Approximate values from a learned model for known or invented materials (not first-principles results)

Task: estimate the ML-r²SCAN result for RuRh3B4 (P63/m).
Answer: VLT (10 nm film) 23 %

Q: What does ML-r²SCAN give for AcHfZr<sub>2</sub>Ga<sub>5</sub>Si<sub>5</sub>Rh (Imm2)?
A: The VLT (10 nm film) is 19 %.

Task: estimate the ML-r²SCAN result for ZnPd<sub>2</sub>Al<sub>2</sub> (Cmmm).
Answer: VLT (10 nm film) 37 %

Q: What does ML-r²SCAN give for NbNi<sub>2</sub>Pd (Pmmn)?
A: The VLT (10 nm film) is 12 %.